ML-r2SCAN gives Hg₃Y₄H₁₈ in #217 a bulk modulus of 62 GPa. ML-r2SCAN gives Ta₃Ca₂Sr₂O₁₀ in #139 a bulk modulus of 167 GPa. ML-r2SCAN+rVV10 gives Ti2SnSe3S3 in Cm a bulk modulus of 35 GPa. ML-r2SCAN predicts that LiYPdGe2 in I-4m2 has a bulk modulus of 95 GPa. ML-r2SCAN predicts that Th4P3 in R-3m has a bulk modulus of 96 GPa. ML-r2SCAN+rVV10 gives Sc4B8Ir12Ru3 in C2221 a bulk modulus of 280 GPa. ML-r2SCAN+rVV10 predicts that Ba2Ca2BiSbTe in I4mm has a bulk modulus of 33 GPa. ML-r2SCAN+rVV10 predicts that Cd₃₃Br₆₄ in #148 has a bulk modulus of 27 GPa. ML-r2SCAN predicts that ordered YbScSb₀.₅As₁.₅ in #146 has a bulk modulus of 70 GPa. ML-r2SCAN predicts that Ga₂ZnIr₃ in #123 has a bulk modulus of 245 GPa. ML-r2SCAN gives VCuAgO₄ in #62 a bulk modulus of 99 GPa. ML-r2SCAN+rVV10 predicts that AlAu₂MnTe₄ in #121 has a bulk modulus of 51 GPa.